tetragonal Ca2Au3PtAl4 [P-4m2, #115] by ML-r2SCAN meta-GGA → reflectance at 450 nm 62.8 %
tetragonal Ba2CuBiO6 [I4/mmm, #139] by ML-r2SCAN meta-GGA → reflectance at 450 nm 24.3 %
hexagonal Zr3IrIn3Si2 [P-62m, #189] by ML-r2SCAN meta-GGA → reflectance at 450 nm 50.3 %
hexagonal MgNi6Se4 [P-6m2, #187] by ML-r2SCAN meta-GGA → reflectance at 450 nm 40.5 %